Values estimated by a neural network for known or invented materials:

ML-DFT-r2SCAN predicts that the (110) surface of Y4Zr3N8 (space group P4132) has an ionization potential of 3.58 eV.
ML-r²SCAN and r²SCAN+rVV10 predicts that SnGeS3 (space group Pnma) has a static εr of 16.9.
ML-r²SCAN+rVV10 gives Ti2ZrBa2Si2Se12(11-20) surface (space group R3m) a γ_surf of 0.48 J/m^2.
ML-DFT-r2SCAN predicts that Au3Pd12AgFeZn19 (space group P4/mmm) has a ΔEf of -0.42 eV atom⁻¹.